# Learned estimates of DFT results for real and hypothetical materials

Task: estimate the ML-r2SCAN result for the Al3Re–a-ZrO2 interface (remark: a learned potential made the glass).
Answer: rigid work of separation 2.19 J m-2